Surrogate-model predictions

| Crystal | Symmetry | Case | Functional | Remark | Result |
|---|---|---|---|---|---|
| alpha-quartz SiO2 | P3221 | interstitial Cu next to interstitial Cu | surrogate HSE06 | shallow levels aren't counted | transition level above valence band (0/-2) 7.12 eV |
| tetragonal SrTiO3 | I4/mcm | Ga on Ti's site next to Mo on Sr's site | estimated HSE06 | - | binding energy (positive if they attract) (Ga_Ti(-1) + Mo_Sr(+4) → Ga_Ti–Mo_Sr(+3)) 0.34 eV |
| β-Si3N4 | P63/m | La on Si's site next to Mg on Si's site | ML-HSE06 | shallow levels aren't counted | transition level above valence band (-1/-2) 1.78 eV |
| diamond (C) | - | fluorine-phosphorus pair (F_{C}–P_{C}) | surrogate HSE06 | - | binding energy (positive if they attract) (F_C(-2) + P_C(+1) → F_C–P_C(-1)) 5.4 eV |
| InP | - | germanium hopping between interstitial positions, neutral charge state | estimated HSE06 | - | migration barrier 0.84 eV |
| anatase (TiO₂) | - | vacancy-sodium pair (Vac_{Ti}–Naᵢ) | ML-predicted HSE06 | - | binding energy (positive if they attract) (Fermi level at the host's own trapped hole's level) 0.69 eV |
| alpha-Al₂O₃ | R3̄c | lutetium-manganese pair (Lu_{Al}–Mnᵢ) | ML-HSE06 | shallow levels aren't counted | transition level above valence band (0/-1) 7 eV |
| Ge | - | iron-iron pair (Feᵢ–Feᵢ) | ML-HSE06 | - | binding energy (positive if they attract) (Fe_i(0) + Fe_i(0) → Fe_i–Fe_i(0)) 0.32 eV |
| 4H-SiC | - | sulfur-titanium pair (S_{C}–Ti_{C}) | ML-HSE06 | - | binding energy (positive if they attract) (S_C(0) + Ti_C(-1) → S_C–Ti_C(-1)) 0.56 eV |
| alpha-CaF₂ | - | hafnium-sodium pair (Hf_{Ca}–Naᵢ) | ML-predicted HSE06 | shallow levels aren't counted | transition level above valence band (0/-1) 9.28 eV |
| wurtzite ZnO | P63mc | Zr on Zn's site next to interstitial H | ML-predicted HSE06 | - | binding energy (positive if they attract) (Zr_Zn(+2) + H_i(+1) + 2 e⁻ → Zr_Zn–H_i(+1)) -0.37 eV |
| β-Ga₂O₃ | C2/m | silver-zirconium pair (Ag_{Ga}–Zr_{Ga}) | ML-estimated HSE06 | - | binding energy (positive if they attract) (Ag_Ga(0) + Zr_Ga(+1) → Ag_Ga–Zr_Ga(+1)) 0.17 eV |